A fitted model's guesses for known or invented materials (not simulated directly).

When Yb2ScReO6 [Fm-3m] is calculated with ML-r²SCAN, the bandgap calculated with spin–orbit coupling (SOC) is 0.01 eV.
We ran ML-r²SCAN+rVV10 on GdSiAt [P-3m1] and found that its electronic density of states at the Fermi level N(EF) is 0.284 per eV per atom.